In2GaAlO6 in Pna21 by ML-r²SCAN (remark: without LO-TO splitting) => highest phonon wavenumber at q = 0 (without LO–TO splitting) 784 1/cm
NbAs(001) [I41md] contact to CdS(111)A [F-43m] by ML-r²SCAN+rVV10 with HSE06 band edges (remark: this method failed a lab check) => Schottky barrier Φ_n 0.23 eV
CuPd6Ru in P4/mmm by ML-r²SCAN => shear modulus G 66 GPa
CsCo6Ge2 in P4/mmm by ML-r²SCAN => B_0 58 GPa
Hf5O24Ti7 in Pc, neutral O vacancy defect (Vac_O), O-rich by ML-r²SCAN => formation energy E_f 5.37 eV
yttrium orthoborate in Pnma by ML-r²SCAN+rVV10 => estimated band gap 5.59 eV
AsAt3AuCsK4 in P3 by ML-r²SCAN+rVV10 => effective mass of holes 3.4 m0
GaS3Sn(10-10) surface in P-31m, from the bulk band edges by ML-r²SCAN => VBM depth below vacuum 5.71 eV
melt-quenched amorphous P0.48Ti0.44B0.08O2.2 by ML-r²SCAN+rVV10 (remark: a learned potential made the glass) => density 3.01 g/cm³
silver indium oxide in R-3m, N substitutional on O (N_O) by ML-r²SCAN with HSE06 band edges (remark: further charges may be stable) => (0/-) CTL above the VBM 0.90 eV
amorphous As19Si19Se21Te41 by an ML model of a learned potential => density 4.33 g/cm³
Cd2Ga3Np2O12(0001) surface in P-3m1 by ML-r²SCAN => γ_surf 0.74 J/m^2
amorphous Zr64La25Hf8Si3 oxide by ML-r²SCAN (remark: a learned potential made the glass) => static relative permittivity 23.4
AgCdAsO4 in Pnma, (001) surface by ML-r²SCAN+U => VBM depth below vacuum 6.44 eV
Zr2Al4Co3Ge6 in Pmm2 by ML-r²SCAN => ΔH_f -0.38 eV per atom
film of CuZn(110) on SiO2(100) (rutile structure) by ML-r²SCAN+rVV10 with HSE06 band edges => Schottky barrier Φ_n 2.44 eV
Bi2O5Pd(100) surface in C2/c, from the bulk band edges by ML-r²SCAN+rVV10 => VBM depth below vacuum 4.89 eV
K4H3AgN2O in P21/c by ML-r²SCAN+rVV10 => electron effective mass 0.63 m0
gadolinium oxyselenide in P63/mmc by ML-HSE => estimated band gap 3.01 eV
Ag2Ga2S3Te in C2, Ag vacancy defect (Vac_Ag) by ML-r²SCAN+rVV10 with HSE06 band edges (remark: further charges may be stable) => (0/-) CTL above the VBM 0.08 eV
a-Si0.58Sr0.26Al0.16O0.66N0.66 by ML-r²SCAN+rVV10 (remark: a learned potential made the glass) => Young's modulus 115 GPa
Ca10Cu5MoO30W4 in I4/m by ML-r²SCAN => electron effective mass 2.73 m0
a-Ge37As11Se52 (at.%) by an ML model of a learned potential => density 4.46 g/cm³
Al4CaIrSi2(310) surface in P4/mmm by ML-r²SCAN => γ_surf 1.15 J/m^2